Machine-learning estimates, not calculations

Formula & Functional & Remark & W$_{sep}$ [J m-2] \\
\hline
Mg (0001)/NaCl (001) interface & surrogate r²SCAN+rVV10 & this method failed a lab check: a work of adhesion's change between two substrates & 0.2 \\